# Predictions of a model fitted to DFT for real and hypothetical materials (not calculations)

crystal & space group & theory & bare conduction-electron plasma energy E$_{p}$ [eV] \\
\hline
Ca$_{2}$Pt$_{2}$Al & I4mm & ML-r²SCAN & 3.58 \\
Sc$_{4}$Ru$_{2}$PtIn & R-3m & ML-r²SCAN & 3.69 \\
ordered ThSb$_{0.5}$P$_{0.5}$ & R-3m & ML-r²SCAN & 3.65 \\
Y$_{3}$Mg$_{4}$Pd & P4/mmm & ML-r²SCAN & 3.43 \\
TlBa$_{2}$MgO$_{5}$ & P4/mmm & ML-r²SCAN & 1.85 \\
F2IrIn7 & P4mm & ML-r²SCAN & 4.34 \\
Fe$_{3}$Pt$_{2}$Ge & R3m & ML-r²SCAN & 5.06 \\
Ca$_{3}$Y$_{3}$Ni$_{4}$ & Amm2 & ML-r²SCAN & 2.41 \\
RhPdAg & P4/nmm & ML-r²SCAN & 5.77 \\
La$_{3}$Ir$_{3}$Pt$_{8}$ & Immm & ML-r²SCAN & 3.00 \\
TaPd2Pt5 & I4/mmm & ML-r²SCAN & 3.62 \\
Ba$_{6}$Ir$_{2}$Au & P-31m & ML-r²SCAN & 2.19 \\